Machine-learning estimates for real and hypothetical materials

Calculations on amorphous 81.1HfO2·14.3Al2O3·4.6ZrO2 with ML-r2SCAN+rVV10 (remark: a learned potential made the glass) yield a formation energy per atom of -3.62 eV/atom. With ML-r2SCAN+rVV10, we obtain for a-Pb3Ge44Te19S34 (remark: a learned potential made the glass) a mass density ρm of 4.40 g/cm3. With ML-r2SCAN+rVV10, we obtain for C2/c Cu6Sn5(110) on Pm-3m KHgF3(110) (remark: this method failed a lab check) an interface separation energy of 1.43 J/m2. Calculations on the (10-10) surface plane of CsRbCd2Sb2 (space group P-3m1) (from the bulk band edges) with ML-r2SCAN+rVV10 yield a VBM depth below vacuum of 2.90 eV. Calculations on Pd in Al at 550 K with ML-DFT (r2SCAN) yield a grain-boundary segregation free energy ΔG_seg of -0.38 eV. Calculations on a Sn-on-Mg antisite (Sn_Mg) in MgSnAs2 (space group P3_121) with ML-r2SCAN with HSE06 band edges (remark: further charges may be stable) yield a (+/0) CTL above the VBM of 1.07 eV. Calculations on the (112) surface plane of Ni9InGe2 (space group P4/mmm) with ML-RPBE yield a ΔE_H (RPBE) of -0.72 eV. Calculations on Al3CoO6 (space group P2/m) with ML-r2SCAN+U yield a conduction-band effective mass of 3.4 mₑ. With ML-DFT (r2SCAN), we obtain for the (001) surface of Ti5In3 (space group Cmcm) a work function φ of 4.07 eV. Calculations on an YAu contact on gallium arsenide (110) with ML-r2SCAN with HSE06 band edges (remark: this method failed a lab check) yield an electron barrier height of 0.45 eV. With ML-hybrid DFT (HSE06), we obtain for a Sn vacancy defect (Vac_Sn) in CsThSnP3 (space group Cmcm) (remark: further charges may be stable) a (+/0) CTL above the VBM of 0.76 eV. Calculations on amorphous 57.3ZnO·30.3MgO·12.4B2O3 with ML-r2SCAN+rVV10 (remark: a learned potential made the glass) yield a mass density ρm of 4.14 g/cm3. Calculations on the interface of calcium titanate with Ba0.5Pb0.5Hf0.25Ge0.75O3 on KSbO3(001) with an ML model of a dielectric-dependent hybrid+SOC (remark: this method failed a lab check) yield a band offset VBM(CaTiO3) − VBM(Ba0.5Pb0.5Hf0.25Ge0.75O3) of -0.48 eV. With ML-r2SCAN+rVV10, we obtain for Cd2BeTe3 (space group Cmc2_1) an incompressibility of 47.5 GPa. Calculations on K3Bi(BrO4)2 (space group P2_1/m) with ML-DFT (r2SCAN) (remark: without LO-TO splitting) yield a highest Γ-point phonon frequency of 807 1/cm. With ML-DFT (r2SCAN), we obtain for Y4MnPd3 (space group Cmmm) a Drude plasma energy ħΩ_p of 3.92 eV. Calculations on amorphous 56.2Ta2O5·23.4HfO2·10.9PbO·9.4SiO2 with ML-r2SCAN+rVV10 (remark: a learned potential made the glass) yield a formation energy per atom of -3.05 eV/atom. With ML-r2SCAN+rVV10, we obtain for a-Al9Te34Se57 (remark: a learned potential made the glass) a formation energy per atom of -0.07 eV/atom. With ML-r2SCAN+rVV10, we obtain for amorphous 81.1SiO2·11.1P2O5·7.8TiO2 (remark: a learned potential made the glass) a formation energy per atom of -2.83 eV/atom. With ML-r2SCAN+rVV10 with HSE06 band edges, we obtain for a tetragonal Si3Ge(112) [diamond structure (110)]/titanium dioxide (101) (P4_2/mnm) stack a band offset VBM(Si3Ge) − VBM(TiO2) of 2.69 eV. Calculations on Ca4H6O (space group P4_2/nmc) with ML-hybrid DFT (HSE06) yield a predicted E_gap of 4.21 eV. Calculations on a neutral N vacancy in Mg4Al2GeN6 (space group Cm) (N-rich) with ML-DFT (r2SCAN) yield a formation energy of 3.64 eV. With ML-DFT (r2SCAN), we obtain for a crystalline RuZrN2 electrode on hafnium silicate, interfacial oxygen 2 nm⁻² (remark: a learned potential made the glass; this method failed a lab check) a metal gate effective work function of 4.69 eV. Calculations on Ag2HgSnF8 (space group P2/m) with ML-DFT (r2SCAN) yield a hole effective mass of 9.1 mₑ.